Rough figures, taken from calculations and perturbed at random

Calculations on Br migration by the interstitial mechanism in Al2O3 (space group R-3c) (corundum, charge -1) with approximate HSE06 yield a rate-limiting migration barrier (in all three dimensions) of 1.73 eV.
Calculations on Mn(i), q = +2 in zinc-blende GaSb (unpaired electrons: 5) with approximate HSE06 yield an energy barrier for diffusion (excluding formation) (in all three dimensions) of 0.49 eV.